Estimates, from a fitted model

The room-temperature ML-estimated lattice component of the thermal conductivity of SmBa2Sb2 is 1.12 W/m·K.